NaCdAsP2 (space group Pc) by ML-DFT-r2SCAN => mean lattice thermal conductivity with one isotope of each element at 300 K by the Boltzmann equation in r2SCAN 1.52 W/(m K)